Predictions of a model fitted to DFT for known or invented materials (not simulated directly)

Task: estimate the ML-r2SCAN+rVV10 result for amorphous Al78Pt12La10 oxide (remark: a learned potential made the glass).
Answer: energy of formation -3.11 eV per atom

Q: What does ML-r2SCAN+rVV10 give for a-Ti0.47Al0.33Hf0.2O1.84 (remark: a learned potential made the glass)?
A: The energy of formation is -3.37 eV per atom.